Estimates, from a fitted model

For each compound: ML-estimated fundamental band gap [electron volts]; ML-estimated thermal conductivity k [W/m·K]; ML-estimated melting temperature T_m [K]
Sr0.97Ga2Hg0.03Te4 is 1.10 1.0 1200
Sc0.99Eu0.01VO4 is 3.52 6.1 1900
Mg0.9Cd0.1GaSbS is 1.54 3.4 1200
CsNa5Mo2Se3S4 is 1.94 1.0 1000
Na0.25Tl9Ag0.75Te14 is 0.53 0.41 650
CdAsAgSe3 is 1.57 0.42 800
Si0.96Sn0.04O2 is 7.54 4.7 1500
MgGeO0.08N1.92 is 4.03 20 1900